Task: estimate the ML-DFT (r2SCAN) result for a dilute Te dopant in Cu.
Answer: heat of solution from its element 1.29 eV